Machine-learning estimates, not calculations

Within ML-r²SCAN+rVV10, the TaB(111)/Pt3Sn(111) interface (remark: this method has passed no lab check, and failed one on pairs that react) is found to have an ideal work of separation (W_sep) of 3.9 J m⁻².